Machine-learning estimates, not calculations

SnO in P4/nmm, Mn interstitial, q = +3, tetragonal by ML-estimated HSE06 -> long-range migration barrier 0.67 eV
SiGe in F-43m, +1 state of diffusing Sn interstitials, ordered zinc-blende by ML-estimated r2SCAN -> diffusion barrier 1.31 eV
ZnS in F-43m, +3 state of F_S + V_S complex, zinc-blende by ML-r2SCAN -> diffusion barrier 1.61 eV
GaAs in F-43m, interstitial scandium diffusion, zinc-blende, charge +3 by surrogate r2SCAN -> migration energy 1.4 eV
SiO2 in P3221, H on interstitial sites, q = +1, α-quartz by ML-predicted r2SCAN -> migration barrier 0.46 eV
rhombohedral YOF, interstitial Si atom, q = +2 by surrogate r2SCAN -> hopping barrier for long-range diffusion 1.68 eV
HfSiO4 in I41/amd, Cd_i carrying total charge +2, zircon-type by estimated r2SCAN -> energy barrier for diffusion (excluding formation) 0.15 eV
SiC, Mn_C–V_C complex in the +1 charge state, 4H by ML-HSE06 -> activation energy for migration 5.29 eV